Estimated by a model fitted to DFT

{"compound": "Pm-3m SrHg(110) on P21/c LaTaO4(001)", "method": "ML-estimated r2SCAN+rVV10", "remark": "this method failed a lab check: work of separation", "work of separation [J/m²]": 1.24}
{"compound": "Pb(111) on top of Ti-terminated 211 MAX-type Ti2SnC(0001)", "method": "ML-estimated r2SCAN+rVV10", "remark": "this method has passed no lab check, and failed one on pairs that react", "work of separation [J/m²]": 2.62}
{"compound": "tetragonal MoSi2(001)/orthorhombic LaRh(010)", "method": "ML-estimated r2SCAN+rVV10", "work of separation [J/m²]": 2.59}
{"compound": "cubic TaN(100)/monoclinic HfTe3(001)", "method": "ML-estimated r2SCAN+rVV10", "work of separation [J/m²]": 1.23}
{"compound": "Sc(0001) on top of rock salt-type LiF(001)", "method": "ML-estimated r2SCAN+rVV10", "remark": "this method failed a lab check: a work of adhesion's change between two substrates", "work of separation [J/m²]": 0.59}
{"compound": "cubic Sc3InN(111)/cubic KCl(110)", "method": "ML-estimated r2SCAN+rVV10", "remark": "this method failed a lab check: work of separation", "work of separation [J/m²]": 0.82}
{"compound": "hexagonal Sc5Ge3(0001)/cubic PrH2(111)", "method": "ML-estimated r2SCAN+rVV10", "work of separation [J/m²]": 1.57}
{"compound": "Pt(111) on N-ended Ta2N(0001) (ε-Fe2N structure)", "method": "ML-estimated r2SCAN+rVV10", "remark": "this method has passed no lab check, and failed one on pairs that react", "work of separation [J/m²]": 2.52}
{"compound": "trigonal Ti2O(10-10)/ζ-Fe2N-type W2C(010)", "method": "ML-estimated r2SCAN+rVV10", "work of separation [J/m²]": 5.52}
{"compound": "3C-Ag(110)/cubic Lu2Ti2O7(110)", "method": "ML-estimated r2SCAN+rVV10", "remark": "this method failed a lab check: work of separation", "work of separation [J/m²]": 0.69}
{"compound": "orthorhombic ScSi(111)/trigonal BaSb2O6(10-12)", "method": "ML-estimated r2SCAN+rVV10", "remark": "this method failed a lab check: work of separation", "work of separation [J/m²]": 2.25}
{"compound": "La(001) on top of SiC(10−10) (4H type)", "method": "ML-estimated r2SCAN+rVV10", "remark": "this method failed its lab check", "work of separation [J/m²]": 3.25}
{"compound": "fcc Cu(100)/rhombohedral RbPrSe2(0001)", "method": "ML-estimated r2SCAN+rVV10", "remark": "this method failed a lab check: work of separation", "work of separation [J/m²]": 0.43}
{"compound": "Al3Sc(111) on top of CrB-type NbB(111)", "method": "ML-estimated r2SCAN+rVV10", "remark": "this method has passed no lab check, and failed one on pairs that react", "work of separation [J/m²]": 3.3}
{"compound": "I4/mcm RbN3(100) on P63mc CdSe(10-10)", "method": "ML-estimated r2SCAN+rVV10", "work of separation [J/m²]": 0.34}
{"compound": "trigonal BaZnO2(01-12)/cubic ZnGa2O4(100)", "method": "ML-estimated r2SCAN+rVV10", "work of separation [J/m²]": 2.16}
{"compound": "NaCl-type KH(100)/orthorhombic InGaN2(100) [wurtzite (11-20)]", "method": "ML-estimated r2SCAN+rVV10", "work of separation [J/m²]": 1.36}
{"compound": "fcc Cu(100)/NaCl-type NaI(100)", "method": "ML-estimated r2SCAN+rVV10", "remark": "this method failed a lab check: work of separation", "work of separation [J/m²]": 0.5}
{"compound": "orthorhombic Nb2B3(010)/tetragonal SrO2(001)", "method": "ML-estimated r2SCAN+rVV10", "remark": "this method failed a lab check: work of separation", "work of separation [J/m²]": 5.14}
{"compound": "cubic LaRh2(100)/tetragonal FePt(100)", "method": "ML-estimated r2SCAN+rVV10", "work of separation [J/m²]": 3.53}
{"compound": "Fm-3m BaO(100) on P213 ZrOS(110)", "method": "ML-estimated r2SCAN+rVV10", "work of separation [J/m²]": 0.98}
{"compound": "P63/mmc Ru(0001) on R-3c AlF3(11-20)", "method": "ML-estimated r2SCAN+rVV10", "remark": "this method failed a lab check: work of separation", "work of separation [J/m²]": 0.44}
{"compound": "body-centered cubic V(111)/orthorhombic HfSi2(021)", "method": "ML-estimated r2SCAN+rVV10", "work of separation [J/m²]": 4.75}
{"compound": "Pm-3m Ni3Si(110) on Fm-3m ZrC(100)", "method": "ML-estimated r2SCAN+rVV10", "work of separation [J/m²]": 4.22}
{"compound": "L12 ThRh3(100)/cubic TiN(100)", "method": "ML-estimated r2SCAN+rVV10", "work of separation [J/m²]": 3.81}
{"compound": "hexagonal BaAgSb(11-20)/orthorhombic CaBr2(110)", "method": "ML-estimated r2SCAN+rVV10", "work of separation [J/m²]": 0.42}
{"compound": "CsCl-type TiRe(110)/cubic TiPtGe(110)", "method": "ML-estimated r2SCAN+rVV10", "remark": "this method failed a lab check: work of separation", "work of separation [J/m²]": 5.15}
{"compound": "monoclinic CoGe(001)/fcc Cu(100)", "method": "ML-estimated r2SCAN+rVV10", "work of separation [J/m²]": 2.88}
{"compound": "B2 YbIn(110)/orthorhombic HfSi(110)", "method": "ML-estimated r2SCAN+rVV10", "work of separation [J/m²]": 2.1}
{"compound": "tetragonal Nb5Se4(110)/cubic PbS(100)", "method": "ML-estimated r2SCAN+rVV10", "remark": "this method failed a lab check: work of separation", "work of separation [J/m²]": 0.63}
{"compound": "P63/mmc Zr(0001) on Pna21 MgSiN2(100)", "method": "ML-estimated r2SCAN+rVV10", "remark": "this method failed a lab check: work of separation", "work of separation [J/m²]": 2.78}
{"compound": "cubic NaCl(100)/monoclinic PbTi3O7(001)", "method": "ML-estimated r2SCAN+rVV10", "work of separation [J/m²]": 0.41}